Machine-learning estimates for materials that may not exist (not first-principles results):

Calculations on the tin phosphide Sn3P4 (space group I-42m) (temperature: 300) with ML-r2SCAN meta-GGA yield a mean lattice thermal conductivity with one isotope of each element at 300 K by the Boltzmann equation in r2SCAN of 17.0 W/(m K).
Calculations on Ba2InO3Cl (space group R-3m) with ML-r²SCAN+rVV10 yield a mean lattice thermal conductivity with one isotope of each element at 300 K by the Boltzmann equation in r2SCAN of 2.44 W/(m K).